Output of a DFT surrogate for materials that may not exist (not calculations).

Within ML-DFT-r2SCAN, InGa3(BO3)4 in R32 is found to have an electronic permittivity by r2SCAN of 3.4.
Within ML-DFT-HSE06, SrY4O7 in C2/c is found to have an electronic permittivity of 3.3.
AgMg2ScTe4 in Pmn2_1 was studied in ML-DFT-r2SCAN, where its electronic permittivity by r2SCAN equals 6.0.
Within ML-DFT-HSE06, WRh2Se4S2 in P3 is found to have an electronic permittivity of 12.
Within ML-DFT-r2SCAN, LuBi2O4Br in P4/mmm is found to have an electronic permittivity of 5.4.
Cd4Te3S in R3m was studied in ML-r2SCAN and r2SCAN+rVV10, where its electronic permittivity equals 7.1.
Within ML-DFT-HSE06, C6H12Cl2PbSe2 in P-1 is found to have an electronic permittivity of 3.5.
NaBiSe2 in R-3m was studied in ML-DFT-r2SCAN, where its electronic permittivity equals 9.
Li16Y7ScSb8S32 in P2_1 was studied in ML-DFT-HSE06, where its electronic permittivity equals 6.2.
CdGaAsS in R3m was studied in ML-r2SCANh, where its electronic permittivity equals 7.8.
Ni3Mo2O8(PuO3) in C2/m was studied in ML-r2SCAN+U and HSE06, where its electronic permittivity equals 4.2.
Within ML-DFT-HSE06, MgNb7Fe2As7O39 in Cc is found to have an electronic permittivity of 3.8.
Within ML-DFT-r2SCAN, Rb2Pb2Se3 in C2/c is found to have an electronic permittivity by r2SCAN of 6.3.
Sr4Nb2O9 in Pmm2 was studied in ML-DFT-HSE06, where its electronic permittivity equals 3.6.
Cu2Ge2Se3S in Pmn21 was studied in ML-HSEsol, where its electronic permittivity equals 10.
Within ML-DFT-HSE06, Mg8Be4V3O15 in P31m is found to have an electronic permittivity of 3.4.
Within ML-DFT-r2SCAN, AgAl5S8 in P-4 is found to have an electronic permittivity by r2SCAN of 4.8.
GdAuO3 in Pbcm was studied in ML-HSE06, on the structure from r2SCAN, where its electronic permittivity in HSE06 equals 5.0.
Within ML-DFT-r2SCAN, C5H4CaN2O5 in P2_1/c is found to have an electronic permittivity by r2SCAN of 2.8.
Within ML-DFT-r2SCAN, CaSi(PO4)2 in C2/m is found to have an electronic permittivity of 2.8.
KPF6 in R-3 was studied in ML-DFT-r2SCAN, where its electronic permittivity by r2SCAN equals 1.9.
Co3ZrO5 in Pca2_1 was studied in ML-r2SCAN+U and HSE06, where its electronic permittivity equals 4.7.
La3TiAl3Cu2Te10O in P-1 was studied in ML-DFT-HSE06, where its electronic permittivity equals 9.
ZnBi3AsO8 in P1 was studied in ML-DFT-r2SCAN, where its electronic permittivity equals 5.1.
Within ML-DFT-r2SCAN, Cs3ReF8 in P6_3mc is found to have an electronic permittivity by r2SCAN of 2.3.
Cd2GeBr6 in R-3m was studied in ML-DFT-r2SCAN, where its electronic permittivity by r2SCAN equals 4.4.
Within ML-DFT-r2SCAN, RbNa2PS4 in P-42_1c is found to have an electronic permittivity of 3.5.
Within ML-DFT-HSE06, Mn2ZrMoO8 in P2_1 is found to have an electronic permittivity of 5.5.
Within ML-DFT-HSE06, NbO2I in Pnma is found to have an electronic permittivity of 5.8.
Within ML-DFT-r2SCAN, Mg3TeO6 in C2/c is found to have an electronic permittivity by r2SCAN of 3.1.
Within ML-DFT-HSE06, CsZr2Br9 in P2/c is found to have an electronic permittivity of 3.5.
Cs4VGa6Te3Se10 in P4_2/nmc was studied in ML-DFT-r2SCAN, where its electronic permittivity by r2SCAN equals 5.3.